These calculated values have been blurred a little, so none is exact.

Density functional theory with approximate r²SCAN puts the transition level above valence band (+1/0) for a vacancy on the Ca sublattice neighboring a La dopant on a Ca site (VCa–LaCa) in α-calcium fluoride (remark: the host may rearrange around La_Ca–v_Ca(+1)) at 0.43 eV.
The predicted transition level above valence band (+1/0) for substitutional P (PC) in diamond (carbon), using approximate r²SCAN, is 4.26 eV.
The approximate PBE0 data give the transition level above valence band (0/-1) for C on O's site next to N on O's site in HfO2 (Pca21) as about 3.6 eV.
This section concerns a vacancy on the Hf sublattice (VHf) in monoclinic hafnium oxide (P2$_{1}$/c, monoclinic) (remark: v_Hf(+1) can rearrange into a lower defect; the host may rearrange around v_Hf(+1); a lower state of v_Hf(+1) may be missing; the host may rearrange around v_Hf(0)), whose transition level above valence band (+1/0) in approximate HSE is 0.49 eV.
Approximate PBE0 puts the transition level above valence band (0/-1) for a vacancy of O next to a vacancy of Si in Si2N2O (Cmc21) at 2.90 eV.
The entry for P on Si's site next to Si on N's site in beta-Si3N4 (P63/m) (remark: some electrons of P_Si–Si_N(-3) may be the host's own; some electrons of P_Si–Si_N(-4) may be the host's own; P_Si–Si_N(-4) may not be converged; P_Si–Si_N can rearrange into a lower defect; the host may rearrange around P_Si–Si_N(-4)) records the approximate HSE transition level above valence band (-3/-4) as 5.53 eV.
Based on approximate PBE0, the transition level above valence band (-2/-3) for a Zn dopant on a Sn site neighboring an Al dopant on a Sn site (ZnSn–AlSn) in cassiterite (tin dioxide) is estimated at about 2.27 eV.
With approximate r²SCAN, the transition level above valence band (+1/0) for a N dopant on a Se site neighboring a Mo dopant on a W site (NSe–MoW) in 2H-tungsten diselenide (remark: at or just beyond a band edge in HSE06) is -0.02 eV.
Density functional theory with approximate HSE puts the transition level above valence band (+7/+5) for H at an interstitial site neighboring a C dopant on an O site (H$_{i}$–C$_{O}$) in monoclinic hafnium oxide (remark: C_O–H_i(+7) may not be converged; C_O–H_i(+5) may not be converged) at 1.5 eV.
When In on Ga's site next to a vacancy of Ga in β-Ga2O3 (C2/m) (remark: In_Ga–v_Ga can rearrange into a lower defect) is treated with approximate PBE0, the transition level above valence band (0/-1) is 1.55 eV.
When Al on Si's site next to C on N's site in beta-Si3N4 (P63/m) is treated with approximate PBE0, the transition level above valence band (-1/-2) is 3.16 eV.
Based on approximate r²SCAN, the transition level above valence band (+5/+4) for a N dopant on an O site neighboring a La dopant on a Hf site (NO–LaHf) in baddeleyite-type hafnium oxide (remark: La_Hf–N_O(+5) may not be converged; La_Hf–N_O(+4) may not be converged; the host may rearrange around La_Hf–N_O(+4)) is estimated at about -0.1 eV.
Modelling a vacancy on the O sublattice neighboring a N dopant on an O site (VO–NO) in α-alumina with approximate HSE, one finds that the transition level above valence band (0/-1) is about 4.25 eV.
For the transition level above valence band (0/-1) for a S dopant on an As site neighboring a Cu dopant on a Ga site (SAs–CuGa) in gallium arsenide, the approximate r²SCAN value is -0.3 eV.
